Machine-learning estimates, not calculations

When Zn interstitial in the 0 charge state in SiC (3C) is calculated with surrogate r2SCAN, the rate-limiting migration barrier is 1.52 eV.

When F interstitial [-1] in SrTiO3 (tetragonal) is calculated with estimated HSE06, the hopping barrier for long-range diffusion is 0.98 eV.

When the -1 state of interstitially diffusing Sb in Y3Al5O12 (garnet) is calculated with estimated HSE06, the kinetic barrier to long-range diffusion is 0.74 eV.

When Zr atom at an interstitial site [+4] in GaAs (zinc-blende) is calculated with ML-r2SCAN, the migration barrier is 2.09 eV.

When diffusing Sb interstitials in the +5 charge state in ZrO2 (tetragonal) is calculated with surrogate HSE06, the rate-limiting migration barrier is 2.82 eV.

When interstitially diffusing Mn in the +2 charge state in LaAlO3 in R-3c (rhombohedral) is calculated with ML-r2SCAN, the migration barrier is 1.49 eV.

We ran estimated r2SCAN on migration of interstitial Ta in HfZrO4 in Pc (ordered ferroelectric, charge +2) and found that its migration energy is 2.41 eV.

We ran ML-predicted r2SCAN on interstitial N atoms in charge state +1 in GeO2 in P3121 (α-quartz) and found that its kinetic barrier to long-range diffusion is 1.34 eV.

We ran ML-predicted HSE06 on vacancy-assisted Ti on Be sites (with V_Be) [0] in wurtzite BeO and found that its hopping barrier for long-range diffusion is 2.34 eV.

When Pt migration by the interstitial mechanism in In2O3 in Ia-3 (bixbyite, charge +4) is calculated with ML-r2SCAN, the migration barrier is 1.85 eV.

We ran ML-predicted r2SCAN on the Sn interstitial carrying total charge +2 in Al2O3 in C2/m (θ-phase) and found that its migration enthalpy is 1.12 eV.

We ran surrogate r2SCAN on S atom at an interstitial site in the -2 charge state in ZrSiO4 (zircon-type) and found that its migration enthalpy is 0.36 eV.

When vanadium migration by the interstitial mechanism in HfO2 in Pca21 (polar orthorhombic, charge 0) is calculated with ML-predicted hybrid DFT (HSE06), the migration barrier is 2.28 eV.

We ran estimated r2SCAN on the -1 state of I on interstitial sites in MoS2 in P63/mmc (bulk 2H) and found that its hopping barrier for long-range diffusion is 1.04 eV.

When Zr_Ga bound to a nearest-neighbour Ga vacancy with charge -2 in GaP in F-43m (zinc-blende) is calculated with ML-predicted r2SCAN, the activation energy for migration is 2.14 eV.

We ran surrogate HSE06 on Fe_Mg–V_Mg pair with charge -1 in MgO in Fm-3m (rock-salt) and found that its kinetic barrier to long-range diffusion is 2.17 eV.